# Neural-network predictions for materials that may not exist (not first-principles results)

compound, symmetry, method, ε_∞ (r2SCAN)
BiRb₃As₆Se₁₂, "P3̄, trigonal", ML-r2SCAN meta-GGA, 7.01
Sr24ZrSn4O33, P21/m, ML-r2SCAN meta-GGA, 3.69